Values estimated by a neural network (not calculations):

ML-HSE06 gives amorphous Si81Sc14Al5 oxynitride with 34% N (remark: a learned potential made the glass) a predicted energy gap including band tails of 4.29 eV.